Machine-learning estimates, not calculations

Q: What does surrogate HSE06 give for a nearest-neighbor pair of an extra, interstitial chromium atom and cadmium at an aluminum site in alpha-Al2O3 [R-3c]?
A: The fixed-charge binding energy (q = -1) is 0.38 eV.

Q: What does ML-predicted HSE06 give for the interstitial Sb atom in charge state -1 in CaF2 [Fm-3m] (fluorite-type)?
A: The migration barrier is 0.7 eV.

Task: estimate the surrogate HSE06 result for a vacancy on the Zr sublattice adjacent to one N atom in place of a host O atom in Hf0.5Zr0.5O2 in hafnia's polar orthorhombic form, with Hf and Zr in alternate (001) planes (remark: shallow levels aren't counted).
Answer: ε(+1/0) referenced to the valence band edge 2.3 eV

Task: estimate the ML-HSE06 result for a complex of I substituting for O and Lu on the Hf sublattice at nearest-neighbour separation in monoclinic HfO2 [P21/c].
Answer: neutral complex dissociation energy 5.29 eV

Task: estimate the ML-estimated HSE06 result for S in place of one O atom paired with interstitial C in α-quartz SiO2.
Answer: binding energy with pair and constituents neutral 1.07 eV

Task: estimate the ML-estimated HSE06 result for B at a site normally held by Zr immediately neighbouring the N interstitial in monoclinic ZrO2.
Answer: reaction energy gain for B_Zr(+1) + N_i(+3) → B_Zr–N_i(+4) 2.91 eV

Q: What does estimated HSE06 give for an interstitial K atom with a single Cl interstitial as its nearest neighbour in diamond (C)?
A: The binding energy of the complex formed via Cl_i(+1) + K_i(+1) → Cl_i–K_i(+2) is -0.38 eV.

Q: What does estimated r2SCAN give for Sb on interstitial sites carrying total charge -1 in Si (diamond-cubic)?
A: The diffusion barrier is 0.83 eV.

Q: What does estimated HSE06 give for the W_Ga-Cu_i pair in β-Ga2O3 (remark: shallow levels aren't counted)?
A: The ε(0/-1) above the valence band maximum is 4.08 eV.

Task: estimate the ML-r2SCAN result for interstitial vanadium diffusion in 4H-SiC (2+ charge state).
Answer: migration barrier 2.87 eV

Q: What does estimated r2SCAN give for the +1 state of mobile interstitial W in GaAs [F-43m] (zinc-blende)?
A: The migration enthalpy is 1.13 eV.

Task: estimate the ML-estimated HSE06 result for a complex of Mo substituting for Ge and substitutional N on the O sublattice in α-quartz GeO2 (remark: shallow levels aren't counted).
Answer: +2/+1 charge-state transition energy above the VBM 0.86 eV

Q: What does ML-predicted HSE06 give for Mg on Al's site next to N on Al's site in 2H-AlN?
A: The Fermi-level-dependent binding energy at the conduction band's bottom is -1.15 eV.

Q: What does surrogate HSE06 give for the Cl_S-K_Mo complex in bulk 2H-MoS2 (remark: shallow levels aren't counted)?
A: The energy of the 0/-1 transition below the conduction band bottom is 0.99 eV.

Task: estimate the estimated HSE06 result for a single In atom replacing B adjacent to Ge at a site normally held by B in h-BN [P63/mmc] (remark: shallow levels aren't counted).
Answer: thermodynamic charge transition level (0/-1) from the valence band 3.23 eV

Q: What does ML-HSE06 give for Si replacing a Zn atom paired with a F interstitial in InGaZnO4 [P2/m] (an ordered alloy) (remark: shallow levels aren't counted)?
A: The transition level above valence band (+2/+1) is 0.14 eV.